Estimates, from a fitted model

entry: Pr2Ag2Sb2S9 | ML-estimated band gap E_g | 1.0 electron-volts